Neural-network predictions (not first-principles results).

We ran ML-r²SCAN with HSE06 band edges on Au2Pb on ZnO(10-10) (remark: this method failed a lab check) and found that its electron barrier is 0.1 eV. We ran ML-r²SCAN with HSE06 band edges on the Gd–N-terminated diamond(111) interface (remark: this method failed a lab check; 4f levels left out) and found that its electron barrier is 2.4 eV. We ran ML-r²SCAN with HSE06 band edges on Nb3Au2 on CdS(000-1) (remark: this method failed a lab check) and found that its electron barrier is 0.4 eV. When the TiNi–H-terminated diamond(111) interface is calculated with ML-r²SCAN with HSE06 band edges (remark: this method failed a lab check), the electron barrier is 4.4 eV. We ran ML-r²SCAN with HSE06 band edges on the PdCoO₂–SiGe(100) interface (remark: this method failed a lab check) and found that its electron barrier is 0.5 eV. We ran ML-r²SCAN with HSE06 band edges on MoIr3 on ZnS(001) (remark: this method failed a lab check) and found that its electron barrier is 1.3 eV. When the ScP–BP(110) interface is calculated with ML-r²SCAN with HSE06 band edges (remark: this method failed a lab check), the electron barrier is 1.4 eV. When Ta2C on Ge(111) is calculated with ML-r²SCAN with HSE06 band edges (remark: this method failed a lab check), the electron barrier is 0.5 eV. When the HfMo₂–AlGaN₂(101̄0) interface is calculated with ML-r²SCAN with HSE06 band edges (remark: this method failed a lab check), the electron barrier is 1.6 eV. When the NiSb₂–Ga₂AsP(110) interface is calculated with ML-r²SCAN with HSE06 band edges (remark: this method failed a lab check), the electron barrier is 1.2 eV. When YRh on Ge(001) is calculated with ML-r²SCAN with HSE06 band edges (remark: this method failed a lab check), the electron barrier is 0.3 eV. When Ir on SiGe(110) is calculated with ML-r²SCAN with HSE06 band edges (remark: this method failed a lab check), the electron barrier is 0.8 eV. We ran ML-r²SCAN with HSE06 band edges on Hf2Ga on AlN(10-10) (remark: this method failed a lab check) and found that its electron barrier is 2.4 eV. When the PtSi–Ge(110) interface is calculated with ML-r²SCAN with HSE06 band edges (remark: this method failed a lab check), the electron barrier is 0.6 eV. We ran ML-r²SCAN with HSE06 band edges on the ScPd₂Ga–AlN(0001) interface (remark: this method failed a lab check) and found that its electron barrier is 2.8 eV. When the Hf₂Au–Si(100) interface, with interfacial Ir is calculated with ML-r²SCAN with HSE06 band edges (remark: this method failed a lab check), the electron barrier is 0.4 eV. We ran ML-r²SCAN with HSE06 band edges on the NbAu₂–ZnO(0001̄) interface (remark: this method failed a lab check) and found that its electron barrier is 0.6 eV. We ran ML-r²SCAN with HSE06 band edges on the Rh₂Si–CdS(101̄0) interface (remark: this method failed a lab check) and found that its electron barrier is 0.4 eV. We ran ML-r²SCAN with HSE06 band edges on the TiC–AlSb(001) interface (remark: this method failed a lab check) and found that its electron barrier is 0.8 eV. When the VSn₂–F-terminated diamond(100) interface is calculated with ML-r²SCAN with HSE06 band edges (remark: this method failed a lab check), the electron barrier is 1.2 eV. When the Pt₂Si–SiGe(100) interface is calculated with ML-r²SCAN with HSE06 band edges (remark: this method failed a lab check), the electron barrier is 0.8 eV. When MoIr3 on AlN(10-10) is calculated with ML-r²SCAN with HSE06 band edges (remark: this method failed a lab check), the electron barrier is 3.1 eV. When the Ca₅Ag₃–3C-SiC(100) interface is calculated with ML-r²SCAN with HSE06 band edges (remark: this method failed a lab check), the electron barrier is 0.5 eV. When the Mo₃Ga–In₂AsP(110) interface is calculated with ML-r²SCAN with HSE06 band edges (remark: this method failed a lab check), the electron barrier is -0.1 eV. When the Pd₃Pb–GaN(0001̄) interface is calculated with ML-r²SCAN with HSE06 band edges (remark: this method failed a lab check), the electron barrier is 2.0 eV. When the Au₃Cu–Ge(111) interface is calculated with ML-r²SCAN with HSE06 band edges (remark: this method failed a lab check), the electron barrier is 0.7 eV. We ran ML-r²SCAN with HSE06 band edges on TiAl3 on InGaP2(110) (remark: this method failed a lab check) and found that its electron barrier is 0.7 eV. When the TiB–6H-SiC(0001̄) interface is calculated with ML-r²SCAN with HSE06 band edges (remark: this method failed a lab check), the electron barrier is 0.7 eV. When the ZrNi–AlSb(001) interface is calculated with ML-r²SCAN with HSE06 band edges (remark: this method failed a lab check), the electron barrier is 0.9 eV. When the Fe₃Si–Si(110) interface is calculated with ML-r²SCAN with HSE06 band edges (remark: this method failed a lab check), the electron barrier is 0.4 eV. We ran ML-r²SCAN with HSE06 band edges on Cd on AlN(0001) (remark: this method failed a lab check) and found that its electron barrier is 2.0 eV. We ran ML-r²SCAN with HSE06 band edges on the Y₅Sn₃–SiGe(110) interface (remark: this method failed a lab check) and found that its electron barrier is 0.5 eV.